Machine-learning estimates, not calculations

* Ag2O(110) (Pn-3m)/ZrSe3(001) (P2_1/m) junction: ML-r2SCAN+rVV10 interface separation energy 0.8 J/m²
* Fm-3m PtSn2(111) on Fm-3m CdO(100): ML-r2SCAN+rVV10 (remark: this method failed a lab check: work of separation) interface separation energy 0.9 J/m²
* Ti2AlC(0001) (P6_3/mmc)/LuRh2(100) (Fd-3m) junction: ML-r2SCAN+rVV10 interface separation energy 4.3 J/m²
* C(100) (Fd-3m)/ScAuSn(110) (F-43m) junction: ML-r2SCAN+rVV10 interface separation energy 4.2 J/m²
* Al(111) (Fm-3m)/SiO2(10-11) (P3_221) junction: ML-r2SCAN+rVV10 (remark: this method failed a lab check: work of separation) interface separation energy 2.1 J/m²
* Zr3Si(110) (P4_2/n)/Zr5Si3(10-10) (P6_3/mcm) junction: ML-r2SCAN+rVV10 interface separation energy 4 J/m²
* Pd2B(110) (Pnnm)/Gd2BiO2(001) (I4/mmm) junction: ML-r2SCAN+rVV10 interface separation energy 2.7 J/m²
* TiAl3(101) (I4/mmm)/V5Si3(100) (I4/mcm) junction: ML-r2SCAN+rVV10 interface separation energy 3.6 J/m²
* NbIr3(100) (Pm-3m)/HfSiO4(101) (I4_1/amd) junction: ML-r2SCAN+rVV10 (remark: this method failed a lab check: work of separation) interface separation energy 2.2 J/m²
* Cmcm YGe(001) on P-3m1 MgAl2C2(10-11): ML-r2SCAN+rVV10 (remark: this method failed a lab check: work of separation) interface separation energy 1.2 J/m²
* IrO2(101) (rutile structure) covered by Sr(001): ML-r2SCAN+rVV10 (remark: this method has passed no lab check, and failed one on pairs that react) work of interfacial separation per unit area 2.9 J/m²
* MnPd(110) (P4/mmm)/Nd(0001) (P6_3/mmc) junction: ML-r2SCAN+rVV10 interface separation energy 2.6 J/m²
* P4/nmm CaHI(001) on P42/nmc ZrO2(001): ML-r2SCAN+rVV10 interface separation energy 0.2 J/m²
* Ti5Te4(110) (I4/m)/SnO2(101) (P4_2/mnm) junction: ML-r2SCAN+rVV10 (remark: this method failed a lab check: work of separation) interface separation energy 1.6 J/m²
* MgPd(110) (Pm-3m)/HfO2(100) (P4_2/nmc) junction: ML-r2SCAN+rVV10 (remark: this method failed a lab check: work of separation) interface separation energy 1.3 J/m²
* LuS(100) (Fm-3m)/MgB4(001) (Pnma) junction: ML-r2SCAN+rVV10 (remark: this method failed a lab check: work of separation) interface separation energy 1.6 J/m²
* Cu3Ge(001) (Pmmn)/Cu2SiSe3(010) (Cc) junction: ML-r2SCAN+rVV10 (remark: this method failed a lab check: work of separation) interface separation energy 1.1 J/m²
* Ru5Si3(010) (Pbam)/Ba2NF(10-14) (R-3m) junction: ML-r2SCAN+rVV10 (remark: this method failed a lab check: work of separation) interface separation energy 2.2 J/m²
* Li(110) on Ta-ended TaN(10−12) (tungsten carbide structure): ML-r2SCAN+rVV10 (remark: this method has passed no lab check, and failed one on pairs that react) work of interfacial separation per unit area 2.2 J/m²
* ThIr5(0001) (P6/mmm)/MoC(10-10) (P-6m2) junction: ML-r2SCAN+rVV10 interface separation energy 5.1 J/m²
* La-terminated La2SiO5(010) (X1 oxyorthosilicate structure) covered by K(110): ML-r2SCAN+rVV10 (remark: this method failed a lab check: a work of adhesion's change between two substrates) work of interfacial separation per unit area 0.4 J/m²
* YB12(110) (Fm-3m)/Ag2O(110) (Pn-3m) junction: ML-r2SCAN+rVV10 (remark: this method failed a lab check: work of separation) interface separation energy 2.5 J/m²
* ZrH2(101) (I4/mmm)/Tm(0001) (P6_3/mmc) junction: ML-r2SCAN+rVV10 interface separation energy 2.3 J/m²
* P6/mmm MgB2(10-11) on R-3m Ca2PI(0001): ML-r2SCAN+rVV10 (remark: this method failed a lab check: work of separation) interface separation energy 0.3 J/m²